Task: estimate the ML-r2SCAN+D4 result for Ta3C2 (Pbcm).
Answer: shear modulus of elasticity 161 GPa

Q: What does ML-r²SCAN give for Cs2KCu44Ag6 (P-3m1)?
A: The shear modulus of elasticity is 22.0 GPa.